Estimated by a model fitted to DFT

[ML-estimated r2SCAN+rVV10] P-3m1 La2O2Se(01-11) on P-3m1 CaZn2As2(10-11): work of interfacial separation = 1.1 J/m2
[ML-estimated r2SCAN+rVV10] SrRuO3(100) [Pnma]/HfIr3(110) [Pm-3m]: work of interfacial separation = 3.1 J/m2
[ML-estimated r2SCAN+rVV10] MnPt(101) [P4/mmm]/CrO2(100) [P4_2/mnm]: work of interfacial separation = 2.4 J/m2
[ML-estimated r2SCAN+rVV10] Ni(111) [Fm-3m]/CsCuO(110) [Cmcm] (remark: this method failed a lab check: work of separation): work of interfacial separation = 0.5 J/m2
[ML-estimated r2SCAN+rVV10] Nb3Al2C(100) [P4_132]/LiGa(100) [Fd-3m]: work of interfacial separation = 2.9 J/m2
[ML-estimated r2SCAN+rVV10] Fe3O4(110) [Fd-3m]/LaLuO3(001) [Pnma] (remark: this method failed a lab check: work of separation): work of interfacial separation = 2.4 J/m2
[ML-estimated r2SCAN+rVV10] FeAl6(100) [Cmcm]/CsH(110) [Fm-3m] (remark: this method failed a lab check: work of separation): work of interfacial separation = 1.1 J/m2
[ML-estimated r2SCAN+rVV10] Pm-3m HoTl(100) on I-42d AgAlTe2(101) (remark: this method failed a lab check: work of separation): work of interfacial separation = 1.9 J/m2
[ML-estimated r2SCAN+rVV10] V3Si(110) [Pm-3n]/Nb3S4(10-10) [P6_3/m]: work of interfacial separation = 3.3 J/m2
[ML-estimated r2SCAN+rVV10] Fm-3m Pt(110) on Fm-3m PbSe(111) (remark: this method failed a lab check: work of separation): work of interfacial separation = 1.7 J/m2
[ML-estimated r2SCAN+rVV10] Y3Ge5(001) [Fdd2]/La(110) [Fm-3m]: work of interfacial separation = 2.4 J/m2
[ML-estimated r2SCAN+rVV10] Nb4N5(001) [I4/m]/FeRh(100) [Pm-3m]: work of interfacial separation = 2.8 J/m2
[ML-estimated r2SCAN+rVV10] CuAu(101) on PtSi(210) (MnP structure) (remark: this method has passed no lab check, and failed one on pairs that react): work of separation (WoS) = 2.4 J/m2
[ML-estimated r2SCAN+rVV10] I41/amd Sn(110) on P-31c Ti3O(10-11): work of interfacial separation = 3.2 J/m2
[ML-estimated r2SCAN+rVV10] TaB2(0001) [P6/mmm]/FeBO3(0001) [R-3c] (remark: this method failed a lab check: work of separation): work of interfacial separation = 2.7 J/m2
[ML-estimated r2SCAN+rVV10] Ta2C(01-11) [P-3m1]/Nd(0001) [P6_3/mmc]: work of interfacial separation = 2.7 J/m2
[ML-estimated r2SCAN+rVV10] Co2Al9(101) [P2_1/c]/CsICl2(11-20) [R-3m] (remark: this method failed a lab check: work of separation): work of interfacial separation = 1.4 J/m2
[ML-estimated r2SCAN+rVV10] HoHg(110) [Pm-3m]/Li(110) [Im-3m]: work of interfacial separation = 1.5 J/m2
[ML-estimated r2SCAN+rVV10] P4/mmm Sr2Nb5O9(001) on Immm Na2PtO2(001) (remark: this method failed a lab check: work of separation): work of interfacial separation = 1 J/m2
[ML-estimated r2SCAN+rVV10] SrNb2O6(011) [P2_1/c]/Sb2Te3(0001) [R-3m]: work of interfacial separation = 0.3 J/m2
[ML-estimated r2SCAN+rVV10] NbAu2(10-10) [P6/mmm]/NbAs(103) [I4_1md]: work of interfacial separation = 3.6 J/m2
[ML-estimated r2SCAN+rVV10] Pnma PtSi(101) on Fm-3m Co2MnSn(111): work of interfacial separation = 3.8 J/m2